These calculated values have been blurred a little, so none is exact

| Formula | Space group | System | Theory | Remark | Result |
|---|---|---|---|---|---|
| α-aluminum oxide | R-3c, No. 167 | V_Al-N_O pair | approximate DFT-HSE06 | N_O–v_Al(-4) may not be converged; N_O–v_Al can rearrange into a lower defect; v_Al can rearrange into a lower defect | complex binding energy (energy released on pairing) for (N_O-V_Al) (q = -4) formed from N_O (q = -1) + V_Al (q = -3) -1.16 eV |
| 4H-silicon carbide | - | V_Si-Ti_Si pair | approximate DFT-HSE06 | Ti_Si–v_Si can rearrange into a lower defect; v_Si can rearrange into a lower defect | complex binding energy (energy released on pairing) for (Ti_Si-V_Si) (q = -2) formed from Ti_Si (q = 0) + V_Si (q = -2) 0.21 eV |
| wurtzite GaN | P63mc | Li on Ga's site next to Mn on Ga's site | approximate DFT-HSE06 | - | complex binding energy (energy released on pairing) for (Li_Ga-Mn_Ga) (q = -2) formed from Li_Ga (q = -2) + Mn_Ga (q = 0) 0.57 eV |
| germanium | - | Li_i-V_Ge pair | approximate DFT-HSE06 | the atom fills the vacancy | complex binding energy (energy released on pairing) for (V_Ge-Li_i) (q = -1) formed from V_Ge (q = -2) + Li_i (q = +1) 1.45 eV |
| zinc oxide | - | Li_i-Ag_Zn pair | approximate DFT-HSE06 | - | complex binding energy (energy released on pairing) for (Ag_Zn-Li_i) (q = 0) formed from Ag_Zn (q = -1) + Li_i (q = +1) 1.04 eV |
| monoclinic HfO2 | P21/c | Sn on Hf's site next to a vacancy of Hf | approximate DFT-HSE06 | the host may rearrange around Sn_Hf–v_Hf(-2); Sn_Hf–v_Hf can rearrange into a lower defect; the host may rearrange around v_Hf(-2) | complex binding energy (energy released on pairing) for (Sn_Hf-V_Hf) (q = -2) formed from Sn_Hf (q = 0) + V_Hf (q = -2) 0.29 eV |
| bixbyite yttria | - | V_O-F_O pair | approximate DFT-HSE06 | - | complex binding energy (energy released on pairing) for neutral pair from neutral constituents 0.24 eV |
| bixbyite In2O3 | Ia-3 | Si on In's site next to Ti on In's site | approximate DFT-HSE06 | - | complex binding energy (energy released on pairing) for (Si_In-Ti_In) (q = +3) formed from Si_In (q = +1) + Ti_In (q = +1) + h⁺ 0.45 eV |
| rutile SnO2 | P42/mnm | Al on Sn's site next to N on O's site | approximate DFT-HSE06 | - | complex binding energy (energy released on pairing) for (Al_Sn-N_O) (q = -1) formed from Al_Sn (q = -1) + N_O (q = 0) -0.03 eV |
| magnesium oxide | - | Sc_Mg-Na_Mg pair | approximate DFT-HSE06 | - | complex binding energy (energy released on pairing) for EF = Ev + Eg/2 0.61 eV |
| diamond (carbon) | - | P_C-P_C pair | approximate DFT-HSE06 | P_C–P_C(-2) has rearranged away from the named sites; the host may rearrange around P_C–P_C(-2) | complex binding energy (energy released on pairing) for (P_C-P_C) (q = -2) formed from P_C (q = 0) + P_C (q = 0) + 2 e⁻ 3.57 eV |
| α-quartz SiO2 | P3221 | N on O's site next to interstitial Na | approximate DFT-HSE06 | - | complex binding energy (energy released on pairing) for (N_O-Na_i) (q = 0) formed from N_O (q = -1) + Na_i (q = +1) 1.45 eV |